Predictions of a model fitted to DFT for known or invented materials.

At the ML-r2SCAN level, W3Ta on top of ZrO2, with 2 interfacial O atoms per nm² (remark: a learned potential made the glass; this method failed a lab check) shows an eWF of 4.0 eV.
At the ML-r2SCAN level, Rh3Zn5 (space group I4/mmm) shows a shear modulus of 70 GPa.